# Values estimated by a neural network for known or invented materials

Calculations on Co3O8Te (R-3m) with ML-HSE06 yield a predicted VBM–CBM gap of 0.07 eV.

Calculations on a neutral oxygen vacancy in Ca3Ir2Mn2O12 (P1) (O-rich) with ML-r2SCAN yield an E_form of 2.18 eV.

With ML-r2SCAN, we obtain for a neutral nitrogen vacancy in N4Si3 (Pmn21) (N-rich) an E_form of 5.41 eV.

Calculations on the β-Al0.5In0.25Ga1.25O3/β-(AlxIn1−x)2O3 (x = 0.75) heterojunction, strained to β-Al0.5Ga1.5O3 (010) with an ML model of a dielectric-dependent hybrid with spin–orbit coupling (remark: this method failed a lab check) yield a band offset CBM(β-Al1.5In0.5O3) − CBM(β-Al0.5In0.25Ga1.25O3) of 0.57 eV.

With ML-r2SCAN, we obtain for the (0001) surface plane of Au3Sc4Zn (R-3m) a *CO adsorption energy ΔE from r2SCAN of -1.84 eV.

With ML-r2SCAN, we obtain for the (001) surface of Ca8Pd2Sn (C2/m) an E_vac − EF of 2.80 eV.

Calculations on AlCo2Ta (Amm2) with ML-r2SCAN yield a B0 of 195 GPa.

With ML-r2SCAN, we obtain for Co2In9Ru (P4/mmm) a predicted VBM–CBM gap of 0.00 eV.

Calculations on Ca3In2O4 (P-3m1) with ML-r2SCAN+U yield a hole eff. mass of 0.90 m0.

With ML-r2SCAN, we obtain for CuSe4Y2 (P21/m) a B0 of 68 GPa.

Calculations on Ba12Hf6O36TiZr5 (P4/mmm) with ML-HSE06 yield a predicted VBM–CBM gap of 4.13 eV.

With ML-r2SCAN, we obtain for BaCl2Cu2O6Te2 (P21) an average electron effective mass of 7.0 m0.